Surrogate-model predictions

crystal & functional & remark & result \\
\hline
cubic NdB6(111)/bcc Li(111) interface & estimated r2SCAN+rVV10 & - & work of separation per unit area 1.54 J m-2 \\
bcc Cr(110)/trigonal Ta2C(10-10) interface & estimated r2SCAN+rVV10 & - & work of separation per unit area 5.43 J m-2 \\
P63/mmc WB2(10-12) on Pmc21 AlGaN2(010) [wurtzite (10-10)] & estimated r2SCAN+rVV10 & this method failed a lab check: work of separation & work of separation per unit area 2.41 J m-2 \\
Pm-3m NiAl(110) on Cmcm SrSn(001) & estimated r2SCAN+rVV10 & - & work of separation per unit area 1.42 J m-2 \\
P63mc Ru7B3(0001) on P-3m1 MgBe2N2(0001) & estimated r2SCAN+rVV10 & this method failed a lab check: work of separation & work of separation per unit area 2.48 J m-2 \\
tetragonal BaNb7O9(001)/rhombohedral PdCoO2(01-15) interface & estimated r2SCAN+rVV10 & - & work of separation per unit area 2.02 J m-2 \\
P63/mmc Nb2GaC(0001) on Fdd2 Y3Ge5(010) & estimated r2SCAN+rVV10 & - & work of separation per unit area 3.17 J m-2 \\
tetragonal Nb4N5(001)/fcc Th(100) interface & estimated r2SCAN+rVV10 & - & work of separation per unit area 3.06 J m-2 \\
hexagonal Zn(0001)/tetragonal Nb4O5(201) interface & estimated r2SCAN+rVV10 & - & work of separation per unit area 1.32 J m-2 \\
cubic MgAu(100)/δ-UO3(100) interface & estimated r2SCAN+rVV10 & this method failed a lab check: work of separation & work of separation per unit area 2.38 J m-2 \\
I4/mmm TiAl3(001) on Fm-3m Ir(111) & estimated r2SCAN+rVV10 & - & work of separation per unit area 5.32 J m-2 \\
CuAu(101)/Ta2O5(100) & estimated r2SCAN+rVV10 & this method failed a lab check: a work of adhesion's change between two substrates & interface separation energy 0.82 J m-2 \\
hexagonal Zn(10-10)/hexagonal BeO(10-10) interface & estimated r2SCAN+rVV10 & this method failed a lab check: work of separation & work of separation per unit area 0.57 J m-2 \\
Fm-3m Ac(100) on Pm-3m BaZrO3(100) & estimated r2SCAN+rVV10 & this method failed a lab check: work of separation & work of separation per unit area 2.01 J m-2 \\
Au(111)/CaMoO4(112) & estimated r2SCAN+rVV10 & this method failed a lab check: a work of adhesion's change between two substrates & interface separation energy 0.45 J m-2 \\
orthorhombic RuB2(110)/D0a TaNi3(010) interface & estimated r2SCAN+rVV10 & - & work of separation per unit area 4.52 J m-2 \\